{"compound": "FeCo₄Rh₄", "space_group": "I4/mmm", "method": "ML-r2SCAN", "reflectance at a wavelength of 450 nm [%]": 64.6}
{"compound": "InTcIrPd2W", "space_group": "P4/mmm", "method": "ML-r2SCAN", "reflectance at a wavelength of 550 nm [%]": 59.5}
{"compound": "VNi₂Pt", "space_group": "P4/mmm", "method": "ML-r2SCAN", "highest plasma frequency ωp in any direction [eV]": 4.20}
{"compound": "TlPbCl₂F", "space_group": "P2₁/m", "method": "ML-HSE06", "predicted Eg (direct) [eV]": 4.24}
{"compound": "GdPt₄In", "space_group": "F4̄3m", "method": "ML-r2SCAN", "fractional change in magnetic moment per fractional change in volume": 0.01}
{"compound": "MnBi₂HfO₆", "space_group": "R3", "method": "ML-r²SCAN+U", "splitting between the top valence band and the next same-spin band [eV]": 0.043}
{"compound": "LiSn₂P₂", "space_group": "R3̄m", "method": "ML-r2SCAN", "min. plasma freq. [eV]": 2.93}
{"compound": "Nb₂BSe₂", "space_group": "R3̄m", "method": "ML-r²SCAN+rVV10", "magnetic moment per atom [μB per atom]": 0.000}
{"compound": "V2CoAg", "space_group": "P4/mmm", "method": "ML-r2SCAN", "33 component of the elastic stiffness tensor in Voigt notation [GPa]": 197}
{"compound": "SrAmV₂O₈", "space_group": "I4̄m2", "method": "ML-r²SCAN shifted to the HSE06 gap", "birefringence at 589 nm": 0.36}
{"compound": "BaTc2O8", "space_group": "Pbca", "method": "ML-r2SCAN", "energy of the next conduction band above the lowest one [eV]": 0.00}
{"compound": "Mn₃Al₆In₈Co₆", "space_group": "Immm", "method": "ML-r2SCAN", "12 component of the elastic stiffness tensor in Voigt notation [GPa]": 66}